Q: What does ML-DD-RSH-CAM give for substitutional niobium on the titanium site (Nb(Ti)) in In₂TiO₅ (indium titanium oxide) in Pnma (remark: further charges may be stable)?
A: The transition level above valence band (+1/0) is 4.46 eV.

Task: estimate the ML-r2SCAN with HSE06 band edges result for interstitial phosphorus (Pᵢ) in LiMgP (lithium magnesium phosphide) in P4̄3m (remark: further charges may be stable).
Answer: transition level above valence band (+1/0) 1.08 eV

Q: What does ML-r2SCAN+rVV10 with HSE06 band edges give for substitutional chromium on the copper site (Cr(Cu)) in ordered CuAlTe₁.₅S₀.₅ in C2 (remark: further charges may be stable)?
A: The transition level above valence band (+1/0) is 0.53 eV.

Task: estimate the ML-hybrid DFT (HSE06) result for substitutional selenium on the arsenic site (Se(As)) in BaMg₂As₂ (barium magnesium arsenide) in P3̄m1 (remark: further charges may be stable).
Answer: transition level above valence band (+1/0) 1.68 eV

Task: estimate the ML-DD-RSH-CAM result for S vacancy in LuSeS in P213 (remark: further charges may be stable).
Answer: transition level above valence band (+1/0) 0.89 eV

Q: What does ML-hybrid DFT (HSE06) give for an oxygen vacancy (V(O)) in SrHg₂O₂ (strontium mercury oxide) in I4₁/amd (remark: further charges may be stable)?
A: The transition level above valence band (+1/0) is 0.87 eV.

Q: What does ML-hybrid DFT (HSE06) give for substitutional tungsten on the sulfur site (W(S)) in Cs₂Ni₃S₄ (cesium nickel sulfide) in P6₃/mmc (remark: further charges may be stable)?
A: The transition level above valence band (+1/0) is 1.16 eV.

Task: estimate the ML-r2SCAN with HSE06 band edges result for substitutional fluorine on the oxygen site (F(O)) in Y₂(CO₃)₃ in I2₁3 (remark: further charges may be stable).
Answer: transition level above valence band (+1/0) 4.38 eV

Q: What does ML-hybrid DFT (HSE06) give for a silicon vacancy (V(Si)) in ZnSiP₂ in I4̄2d (remark: further charges may be stable)?
A: The transition level above valence band (+1/0) is 0.80 eV.

Q: What does ML-hybrid DFT (HSE06) give for Al on Mg's site in AgMg2AlTe4 in I-42m (remark: further charges may be stable)?
A: The transition level above valence band (+1/0) is 2.39 eV.

Task: estimate the ML-r2SCAN with HSE06 band edges result for substitutional tin on the gallium site (Sn(Ga)) in GaN (gallium nitride) in F4̄3m (remark: further charges may be stable).
Answer: transition level above valence band (+1/0) 2.98 eV

Q: What does ML-r2SCAN with HSE06 band edges give for Ge vacancy in NaAlGe in F-43m (remark: further charges may be stable)?
A: The transition level above valence band (+1/0) is 0.26 eV.

Task: estimate the ML-r2SCAN with HSE06 band edges result for substitutional iron on the germanium site (Fe(Ge)) in Cu₂HgGeS₄ in Pmn2₁ (remark: further charges may be stable).
Answer: transition level above valence band (+1/0) 0.33 eV

Q: What does ML-r2SCAN with HSE06 band edges give for substitutional bromine on the oxygen site (Br(O)) in ZnGa₂O₄ (zinc gallium oxide) in Imma (remark: further charges may be stable)?
A: The transition level above valence band (+1/0) is 3.34 eV.

Task: estimate the ML-hybrid DFT (HSE06) result for N on O's site in ZnC2O4 in P21/c (remark: further charges may be stable).
Answer: transition level above valence band (+1/0) 1.29 eV

Task: estimate the ML-hybrid DFT (HSE06) result for substitutional bismuth on the silicon site (Bi(Si)) in Na₁₀Si₄O₁₃ in P1̄ (remark: further charges may be stable).
Answer: transition level above valence band (+1/0) 2.63 eV